A fitted model's guesses for real and hypothetical materials (not first-principles results)

[ML-r2SCAN meta-GGA] ordered ZrGe₀.₂₅Si₁.₇₅ (space group #24), one germanium and one silicon atom with their lattice sites swapped, charge: 0: energy cost of swapping two nearby atoms = -0.1 eV
[ML-r2SCAN meta-GGA] Ir4 Ni2 Ta1 (space group #71), one nickel and one tantalum atom with their lattice sites swapped, charge: 0: energy cost of swapping two nearby atoms = 0.8 eV
[ML-r2SCAN meta-GGA] C1 Fe5 Pt3 (space group #123), one iron and one platinum atom with their lattice sites swapped, charge: 0: energy cost of swapping two nearby atoms = 0.6 eV
[ML-r2SCAN+U] Mg2NbMoO6 (space group R3), Nb and Mo on each other's sites, charge: 0: energy cost of swapping two nearby atoms = 0.7 eV
[ML-r2SCAN meta-GGA] Al9 Ba1 Co2 (space group #191), one aluminum and one cobalt atom with their lattice sites swapped, charge: 0: energy cost of swapping two nearby atoms = 3.5 eV
[ML-r2SCAN+U] Cu2 Fe1 O4 Rh1 (space group #10), one rhodium and one copper atom with their lattice sites swapped, charge: 0: energy cost of swapping two nearby atoms = 1.9 eV
[ML-r2SCAN meta-GGA] spinel zinc aluminum selenide, one aluminum and one zinc atom with their lattice sites swapped, charge: 0: energy cost of swapping two nearby atoms = 0.6 eV
[ML-r2SCAN meta-GGA] Cu7 Ga2 Te2 (space group #44), one gallium and one tellurium atom with their lattice sites swapped, charge: 0: energy cost of swapping two nearby atoms = 0.8 eV
[ML-r2SCAN meta-GGA] TaIr3 (space group Pm-3m), Ir and Ta on each other's sites, charge: 0: energy cost of swapping two nearby atoms = 4.1 eV
[ML-r2SCAN meta-GGA] Co1 Sb1 Te1 (space group #140), one antimony and one tellurium atom with their lattice sites swapped, charge: 0: energy cost of swapping two nearby atoms = 0.5 eV
[ML-r2SCAN meta-GGA] gadolinia (space group #166), one oxygen and one gadolinium atom with their lattice sites swapped, charge: 0: energy cost of swapping two nearby atoms = 8.6 eV
[ML-r2SCAN meta-GGA] HfMg3Ga8Si2Pt3 (space group R3m), Ga and Si on each other's sites, charge: 0: energy cost of swapping two nearby atoms = -0.1 eV
[ML-r2SCAN meta-GGA] Hf2 O6 Pb1 (space group #12), one lead and one hafnium atom with their lattice sites swapped, charge: 0: energy cost of swapping two nearby atoms = 1.0 eV
[ML-r2SCAN meta-GGA] LiSiC (space group P-3m1), Li and Si on each other's sites, charge: 0: energy cost of swapping two nearby atoms = 1.8 eV
[ML-r2SCAN meta-GGA] scandium aluminate (space group #15), one aluminum and one scandium atom with their lattice sites swapped, charge: 0: energy cost of swapping two nearby atoms = 1.2 eV
[ML-r2SCAN+rVV10] Al3 Pb1 Te4 (space group #65), one lead and one aluminum atom with their lattice sites swapped, charge: 0: energy cost of swapping two nearby atoms = 0.4 eV